- melt-quenched amorphous germanium aluminum oxide (Ge0.85Al0.15O1.925): ML-r2SCAN (remark: a learned potential made the glass) ΔEf -2.23 eV per atom
- amorphous B89C11 at 1.886 g/cm³: ML-r2SCAN+rVV10 (remark: a learned potential made the glass) elastic modulus 213 GPa
- C24H28Co2 [No. 2]: ML-r2SCAN+rVV10 effective mass of holes 10.9 m_e
- SrAg2GeSeS3(100) [No. 1]: an ML model of the study of adsorption in HSE06+D4 (starting from r2SCAN's structures) E_ads(S) from HSE06+D4 0.42 eV
- Mg3Pd2Ti7 [R-3m]: ML-r2SCAN plasma frequency 2.19 eV
- a-W-Ir-Au (35 at.% Ir and 6 at.% Au, balance W): ML-r2SCAN (remark: a learned potential made the glass) energy of formation 0.16 eV per atom
- Ba2RhMn3Zn4 [No. 6]: ML-r2SCAN formation enthalpy -0.18 eV per atom
- LaS/AlGaN2 (10-10) interface: ML-r2SCAN areal energy density of the interface 1.02 J m⁻²
- Gd(SeO4)F [No. 62]: ML-HSE06 ε∞ 2.68
- Hf2N2S(011) [No. 71], from the bulk band edges: ML-HSE06 ionization energy 5.89 eV
- Ca6Mg23Bi [No. 225]: ML-r2SCAN estimated Eg 0.00 eV
- Mg2ZnSe2S [Cmc21], Ni on Mg's site: ML-HSE06 (remark: further charges may be stable) ε(+1/0) − Ev 0.21 eV
- film of Al2TiO5 (010) (Cmcm) on SnO2 (110) (P42/mnm): ML-r2SCAN+rVV10 with HSE06 band edges valence band discontinuity ΔEv (positive if higher in the film) 0.03 eV
- a-Co-B-Hf (20 at.% B and 6 at.% Hf, balance Co): ML-r2SCAN (remark: a learned potential made the glass) density 9.14 g/cm3
- Sb2Te(10-14) [No. 166]: ML-r2SCAN+rVV10 surface formation energy 0.40 J m⁻²
- Li6TiZn4N6 [No. 43]: ML-HSE06 estimated Eg 2.92 eV